ML-r2SCAN predicts that Y6Pd2Hg [Immm] has an rms Fermi velocity ⟨v_F²⟩^(1/2) of 1.72 ×10⁵ m/s.
ML-r2SCAN predicts that Sr2AuIn6 [P-3m1] has an ε2^inter(0.75 eV) of 64.